Surrogate-model predictions

With surrogate r2SCAN+rVV10, we obtain for V<sub>5</sub>Si<sub>3</sub>(110) on ThN(110) a work of separation W<sub>sep</sub> of 2.6 J m⁻².
Calculations on CoGa(111) on NbSe<sub>3</sub>(001) with surrogate r2SCAN+rVV10 yield a work of separation W<sub>sep</sub> of 1.9 J m⁻².
Calculations on TmAu(111) on AgScO<sub>2</sub>(0001) with surrogate r2SCAN+rVV10 (remark: this method failed a lab check: work of separation) yield a work of separation W<sub>sep</sub> of 3.53 J m⁻².
With surrogate r2SCAN+rVV10, we obtain for GaSb(100) on RuAs<sub>2</sub>(101) a work of separation W<sub>sep</sub> of 1.82 J m⁻².
Calculations on SnS<sub>2</sub>(0001) on BeP<sub>2</sub>(11-1) with surrogate r2SCAN+rVV10 yield a work of separation W<sub>sep</sub> of 0.27 J m⁻².
Calculations on ThSe(100) on ScN(100) with surrogate r2SCAN+rVV10 (remark: this method failed a lab check: work of separation) yield a work of separation W<sub>sep</sub> of 0.71 J m⁻².
Calculations on BiSe<sub>2</sub>(10-1) on K<sub>2</sub>PtS<sub>2</sub>(011) with surrogate r2SCAN+rVV10 yield a work of separation W<sub>sep</sub> of 0.49 J m⁻².
With surrogate r2SCAN+rVV10, we obtain for BiNbO<sub>4</sub>(100) on trigonal GeO<sub>2</sub>(10-10) a work of separation W<sub>sep</sub> of 2.06 J m⁻².
Calculations on Pm-3m YB6(111) on P-3m1 TiS2(0001) with surrogate r2SCAN+rVV10 (remark: this method failed a lab check: work of separation) yield a work of separation W<sub>sep</sub> of 0.89 J m⁻².
With surrogate r2SCAN+rVV10, we obtain for Cmcm SnSe(010) on P-3m1 CaMg2As2(10-11) a work of separation W<sub>sep</sub> of 0.56 J m⁻².
With surrogate r2SCAN+rVV10, we obtain for YPt<sub>3</sub>(100) on TaSi<sub>2</sub>(0001) a work of separation W<sub>sep</sub> of 4.85 J m⁻².
With surrogate r2SCAN+rVV10, we obtain for RuAl(110) on SrSnO<sub>3</sub>(001) (remark: this method failed a lab check: a work of adhesion's change between two substrates) a work of separation W<sub>sep</sub> of 2.36 J m⁻².
With surrogate r2SCAN+rVV10, we obtain for CuPd(110) on Ta-ended TaN(0001) (ε-TaN structure) (remark: this method has passed no lab check, and failed one on pairs that react) a work of separation W<sub>sep</sub> of 5.16 J m⁻².
Calculations on KLaTe<sub>2</sub>(0001) on TiO<sub>2</sub>(100) [P4<sub>2</sub>/mnm] with surrogate r2SCAN+rVV10 yield a work of separation W<sub>sep</sub> of 0.25 J m⁻².
Calculations on LuMg(100) on RbBr(100) with surrogate r2SCAN+rVV10 (remark: this method failed a lab check: work of separation) yield a work of separation W<sub>sep</sub> of 0.32 J m⁻².
Calculations on TbHg(110) on LuPd(100) with surrogate r2SCAN+rVV10 yield a work of separation W<sub>sep</sub> of 2.4 J m⁻².
Calculations on PrCd(100) on Mo(111) with surrogate r2SCAN+rVV10 yield a work of separation W<sub>sep</sub> of 3.44 J m⁻².
With surrogate r2SCAN+rVV10, we obtain for CaCO<sub>3</sub>(10-11) on monoclinic HfZrO<sub>4</sub>(10-2) [ferroelectric hafnia (210)] a work of separation W<sub>sep</sub> of 1.54 J m⁻².
With surrogate r2SCAN+rVV10, we obtain for Ni(111) on Mg<sub>3</sub>NF<sub>3</sub>(100) (remark: this method failed a lab check: work of separation) a work of separation W<sub>sep</sub> of 1.32 J m⁻².
Calculations on HoHg(111) on Rb<sub>2</sub>Te(111) with surrogate r2SCAN+rVV10 (remark: this method failed a lab check: work of separation) yield a work of separation W<sub>sep</sub> of 0.6 J m⁻².
With surrogate r2SCAN+rVV10, we obtain for SrSiO<sub>3</sub>(11-1) on YAlO<sub>3</sub>(001) a work of separation W<sub>sep</sub> of 0.86 J m⁻².
With surrogate r2SCAN+rVV10, we obtain for Ti<sub>2</sub>AlN(10-10) on TiS<sub>2</sub>(0001) (remark: this method failed a lab check: work of separation) a work of separation W<sub>sep</sub> of 1.4 J m⁻².
With surrogate r2SCAN+rVV10, we obtain for Hf<sub>5</sub>Si<sub>3</sub>(10-10) on Co<sub>2</sub>FeAl(110) a work of separation W<sub>sep</sub> of 4.34 J m⁻².
Calculations on CuMnAs(001) on CuS<sub>2</sub>(100) with surrogate r2SCAN+rVV10 yield a work of separation W<sub>sep</sub> of 2.02 J m⁻².